Predictions of a model fitted to DFT for known or invented materials (not calculations):

Crystal	Symmetry	Functional	Predicted band gap [eV]
Si$_3$Pd$_{12}$Ga	P4/mmm	ML-r²SCAN	0.0